Rough figures, taken from calculations and perturbed at random.

Modelling cubic Na2S(111) on cubic AlAs(110) with approximate r²SCAN+rVV10 with HSE06 band edges, one finds that the hole barrier from Na2S into AlAs is -1.2 eV.
The approximate r²SCAN (VASP, on a learned potential's structure, mesh ang: 32) number for the segregation energy per defect of a Σ13(510) W grain boundary with B at interstitial site 1 is -4.1 eV.
Modelling V(N)-mediated P(N) diffusion in β-Si3N4 (q=+1) (remark: At the highest saddle the closed shell isn't the lowest electronic state) with approximate DFT (r2SCAN), one finds that the E_mig along [0 0 1] is 4.72 eV.
The entry for a germanium atom occupying a silicon lattice site paired with a carbon atom occupying a silicon lattice site (Ge(Si)–C(Si)) in beta-Si3N4 records the approximate hybrid DFT (HSE06) metastable (−3/−2) triple acceptor level above the valence band as about 5.89 eV.
Applied to a missing oxygen atom paired with a niobium atom occupying a zirconium lattice site (V(O)–Nb(Zr)) in baddeleyite (ZrO2), approximate hybrid DFT (HSE06) gives the association energy (neutral defects, isolated defects minus complex) as 0.4 eV.
Q: What is the approximate DFT (r2SCAN) strongest segregation energy for Zr in Ir at 750 K? A: about -1.2 eV.
The association energy (neutral defects, isolated defects minus complex) that approximate hybrid DFT (HSE06) assigns to hydrogen in an interstitial position paired with a missing gallium atom (H(i)–V(Ga)) in GaSb is 1.3 eV.
The electron barrier from AgAlTe2 into Nb2O5 for monoclinic Nb2O5(100) on chalcopyrite AgAlTe2(101), according to approximate r²SCAN+rVV10 with HSE06 band edges, is -1.53 eV.
Going by approximate DFT (r2SCAN), the E_mig along [0 0 1] for Mo(i) diffusion in corundum Al2O3 (q=+3, unpaired electrons: 3) (remark: 1 of the search's elastic bands or relaxations gave no result, which could hide a lower path) should be 3.35 eV.
The approximate hybrid DFT (HSE06) value of the association energy (Zn(Sn)⁰ + H(i)⁺¹ -> (Zn(Sn)-H(i))⁺¹, isolated defects minus complex) for hydrogen in an interstitial position paired with a zinc atom occupying a tin lattice site (H(i)–Zn(Sn)) in rutile SnO2 (P42/mnm) (remark: the host may rearrange around Zn_Sn–H_i(+1)) is about 0.61 eV.
Approximate HSE06 with spin–orbit coupling ΔΦBn for P for Si in plane 1 (site 1, with 2 Pt and 2 Si as neighbours) at a contact of amorphous Pt0.50Si0.50 on Si, sample 2: about -0.09 eV.
Applied to V(Ni)-mediated Mg(Ni) diffusion in fluorite-type NiSi2 (remark: In r2SCAN the search met a form with two or more host atoms on other elements' sites, 2.6 eV under the path's top; The r2SCAN search in 96 sites also met a path whose top is at only about 3.5 eV), approximate DFT (r2SCAN) gives the E_mig for 3D diffusion as 3.85 eV.
The approximate DFT (r2SCAN) prediction for the free energy of solute segregation to grain boundaries of the Cu host with N solute at T = 500 K is -0.34 eV.
Property: segregation energy relative to the bulk; system: a-Ni0.50Si0.50/Si interface model 4 with In_Si in plane 5 (site 1, 4 Si in the first shell); approximate r²SCAN (VASP, relaxed, spin orbit: False) value: about 0.0 eV.
We consider V(Rh)-mediated Pt(Rh) diffusion in Rh, for which the approximate DFT (r2SCAN) solute-vacancy binding energy (positive = attractive) is about 0.1 eV.
With exchange and correlation described by approximate HSE06 with spin–orbit coupling, the hole barrier from In0.625Al0.375P into InP for In0.625Al0.375P/InP on InP(001) is about -0.11 eV.
Density functional theory with approximate r²SCAN+rVV10 with HSE06 band edges puts the hole barrier from GaSe into CdI2 for a bilayer with CdI2 on top of GaSe (remark: this method failed a lab check: barrier for holes) at -0.2 eV.
For a system consisting of a native oxygen interstitial paired with a silicon atom occupying a hafnium lattice site (O(i)–Si(Hf)) in ZrHfO4 (Pc, alloy in an ordered configuration), the approximate PBE0 association energy (Si(Hf)⁰ + O(i)⁰ -> (Si(Hf)-O(i))⁰, isolated defects minus complex) is 0.60 eV.
